Estimates, from a fitted model

# ML-estimated volume per atom [Å³/atom]; ML-estimated polycrystalline shear modulus [gigapascals]
Na3InHgN2O7 | 13.8, 16.7
K2Zn3H6Se3O16 | 11.7, 22.8
Mo2FeSm2CsO11 | 15.3, 33.3
Sr3Y2V6H6O18 | 11.2, 49.8
CaC2(ON)2 | 11.3, 30.7
KAg2BiF6 | 16.1, 13.8
Bi0.08Sb0.92 | 31, 21.0
C10H8NiN6O2 | 11.0, 8.8
Ce2Ag3C4O12F | 12.2, 28.5
BaH4Co2As2O10 | 11.3, 31.0
NdCsAs4O12 (P21/c) | 15.4, 28.5
H10WC2P3N2O | 11.0, 7.8
Zr3CP2 (P-3m1) | 16.2, 104
SrAsH4O5Cl | 12.3, 19.0
FeAl3NaClO6 | 13.0, 43.0
W4Gd4O11 | 12.7, 76
TeOSN2 | 18.1, 10.6
Ni5Te3.6Ir0.4Cl2O12 | 14.6, 31.3
SrMnS2O8 | 12.7, 29.3
CrAsS4 | 21, 19.8
HfS0.08O1.92 (P21/c) | 11.8, 100
HfK2Ge2O7 | 14.7, 39.3
Zr2Rb2O5 | 17.1, 41.9
AlCCrFH6O5 | 9.0, 26.5